Estimates, from a fitted model

# ML-estimated Debye temperature [K]; ML-estimated coefficient of thermal conductivity [W/(m K)]; ML-estimated formation enthalpy [eV atom⁻¹]
Y5ErZnO10, 453, 3.9, -3.68
LuAg2, 232, 75, -0.29
Ti4Nb, 251, 13, -0.02
LiYSe4, 254, 1.5, -1.31
LuPt4S, 233, 16, -0.82
LaPt1.32Ni2.68Ge12, 283, 10, -0.35
Ba2BiFeS6, 219, 0.9, -1.24
CsAgZrSe3, 171, 0.52, -1.24
GdB2N2, 542, 23, -1.29
LaFe3.6Mn0.4As12, 410, 3.1, -0.40
Na2MnO2, 455, 3.6, -1.80
LaCrAs3, 276, 5.1, -0.81
C8H6Co0.8Ni0.2N4O6S2, 278, 2.4, -0.39
Cr6Mn5, 465, 9, -0.06
Pd0.64Rh0.36, 356, 80, 0.03
Ba2EuIr2, 136, 5.7, -0.29
V0.69Nb0.31, 321, 14, -0.09
V2EuPt2, 219, 9, -0.61
EuIr2, 216, 11, -0.58
Li0.6K0.4RhF6 (R-3), 260, 1.7, -1.97
YbCuGe3, 271, 20, -0.42
TiTaPN3, 609, 7.0, -1.13
PrSbS, 266, 12, -1.67
Zr3Si1.98Ge0.02 (P4/mbm), 427, 19, -0.94
HoRhGe3, 282, 15, -0.71
Nd2VO4 (C2/m), 421, 3.5, -3.35
Fe3B0.01Co0.99Al4, 590, 12, -0.37
La0.95Ce0.05Tl0.4S2 (Pbcm), 234, 0.9, -1.95
Li3CaLaCo2As4, 298, 3.3, -0.85
ZrCu4.6Ag0.4, 337, 18, -0.14
MoO6RuSr2, 426, 5.1, -2.37
AgLu3F10, 312, 1.5, -3.80